Machine-learning estimates, not calculations

α-quartz GeO2 [P3_121], diffusion of interstitial H, singly negative by surrogate r2SCAN -> migration barrier 0.67 eV
fluorite-type CaF2 [Fm-3m], diffusion of interstitial Cr, doubly positive by ML-HSE06 -> migration barrier 1.79 eV
rhombohedral perovskite LaAlO3, pair made of Sb replacing La and Cu replacing La (Sb_La–Cu_La) by ML-predicted HSE06 -> pair binding energy for (Cu_La–Sb_La)••• formed from Cu_La• + Sb_La•• (isolated defects minus complex) 0.25 eV
zircon-type HfSiO4, pair made of Cl at an interstitial site and Se replacing O (Cl_i–Se_O) by estimated HSE06 (remark: shallow levels aren't counted) -> (0/-) thermodynamic transition level above the valence band edge 3.92 eV
3C-SiC [F-43m], Si-vacancy-assisted migration of Si-site Zn, net charge -4 by surrogate r2SCAN -> migration barrier 4.04 eV
Ge, pair made of an O substitutional and an Al substitutional (O_Ge–Al_Ge) by ML-HSE06 -> pair binding energy for (Al_Ge–O_Ge)× formed from Al_Ge′ + O_Ge• (isolated defects minus complex) 1.42 eV
zinc-blende Si0.5Ge0.5, pair made of Co at an interstitial site and Sn replacing Si (Co_i–Sn_Si), atomically ordered alloy by ML-predicted HSE06 -> pair binding energy for neutral pair from neutral constituents (isolated defects minus complex) 0.05 eV
θ-Al2O3, pair made of Y replacing Al and Si replacing Al (Y_Al–Si_Al) by ML-HSE06 -> pair binding energy for neutral pair from neutral constituents (isolated defects minus complex) 0.28 eV
Si, pair made of Fe at an interstitial site and a P substitutional (Fe_i–P_Si) by ML-HSE06 (remark: shallow levels aren't counted) -> (2+/+) thermodynamic transition level above the valence band edge 0.28 eV
wurtzite GaN [P63mc], Fe on Ga's site next to Nb on Ga's site by ML-HSE06 (remark: shallow levels aren't counted) -> (0/-) thermodynamic transition level below the conduction band edge 0.14 eV
monoclinic HfO2 [P2_1/c], pair made of Te replacing O and Ba replacing Hf (Te_O–Ba_Hf) by estimated HSE06 -> pair binding energy for (Ba_Hf–Te_O)•••• formed from Ba_Hf× + Te_O•••• (isolated defects minus complex) 3.94 eV
beta-Ga2O3 [C2/m], P on Ga's site next to Te on O's site by estimated HSE06 -> pair binding energy for (P_Ga–Te_O)•••• formed from P_Ga•• + Te_O•• (isolated defects minus complex) -0.94 eV
alpha-quartz SiO2 [P3221], As on Si's site next to interstitial N by surrogate HSE06 -> pair binding energy for (As_Si–N_i)× formed from As_Si• + N_i′ (isolated defects minus complex) 2.57 eV
GaP, pair made of F replacing P and Be replacing Ga (F_P–Be_Ga) by ML-predicted HSE06 -> pair binding energy for (Be_Ga–F_P)• formed from Be_Ga′ + F_P•• (isolated defects minus complex) 1.33 eV
hexagonal La2O3 [P-3m1], C on La's site next to C on La's site by ML-HSE06 -> pair binding energy for neutral pair from neutral constituents (isolated defects minus complex) 3.64 eV
CdTe, diffusion of interstitial Cr, doubly positive by ML-estimated r2SCAN -> migration barrier 0.69 eV
ordered Hf0.5Zr0.5O2 [Pc], pair made of a native O interstitial and Mg replacing Hf (O_i–Mg_Hf), atomically ordered alloy by ML-estimated HSE06 (remark: shallow levels aren't counted) -> (+/0) thermodynamic transition level below the conduction band edge 4.74 eV
GaAs, pair made of Cl replacing As and B replacing Ga (Cl_As–B_Ga) by ML-estimated HSE06 -> pair binding energy for (B_Ga–Cl_As)× formed from B_Ga× + Cl_As× (isolated defects minus complex) 0.32 eV
sinoite (Si2N2O), pair made of a vacancy on the Si sublattice and Sr replacing Si (V_Si–Sr_Si) by ML-HSE06 -> pair binding energy for (Sr_Si–V_Si)′ formed from Sr_Si′ + V_Si× (isolated defects minus complex) 3.17 eV
wurtzite BeO, pair made of a vacancy on the O sublattice and Y replacing Be (V_O–Y_Be) by ML-estimated HSE06 (remark: shallow levels aren't counted) -> (2+/+) thermodynamic transition level above the valence band edge 3.25 eV
Cu2O [Pn-3m], Ta on Cu's site next to Zn on Cu's site by surrogate HSE06 (remark: shallow levels aren't counted) -> (+/0) thermodynamic transition level below the conduction band edge 0.24 eV
MgO, pair made of a vacancy on the O sublattice and Be replacing Mg (V_O–Be_Mg) by ML-estimated HSE06 -> pair binding energy for (Be_Mg–V_O)′ formed from Be_Mg′ + V_O× (isolated defects minus complex) 0.36 eV
monoclinic ZrO2 [P2_1/c], pair made of P replacing Zr and Ca replacing Zr (P_Zr–Ca_Zr) by surrogate HSE06 (remark: shallow levels aren't counted) -> (-/3-) thermodynamic transition level above the valence band edge 4.51 eV
β-Si3N4 [P63/m], Sr on Si's site next to Y on Si's site by surrogate HSE06 (remark: shallow levels aren't counted) -> (0/-) thermodynamic transition level above the valence band edge 1.18 eV
bixbyite In2O3 [Ia-3], Li on In's site next to Zn on In's site by ML-estimated HSE06 -> pair binding energy for Fermi level at the host's own trapped hole's level (isolated defects minus complex) 0.91 eV
AlN, pair made of Co at an interstitial site and C at an interstitial site (Co_i–C_i) by surrogate HSE06 (remark: shallow levels aren't counted) -> (2+/+) thermodynamic transition level below the conduction band edge 3.99 eV
ZnO, diffusion of interstitial Ru, singly positive by ML-estimated r2SCAN -> migration barrier 0.86 eV
h-BN, pair made of Ge replacing B and a B-on-N antisite (Ge_B–B_N) by estimated HSE06 -> pair binding energy for neutral pair from neutral constituents (isolated defects minus complex) 2.73 eV
ordered crystalline InGaZnO4 [P2/m], diffusion of interstitial vanadium, singly positive by surrogate r2SCAN -> migration barrier 0.87 eV
ZnTe, diffusion of interstitial Co, singly positive by ML-predicted HSE06 -> migration barrier 0.49 eV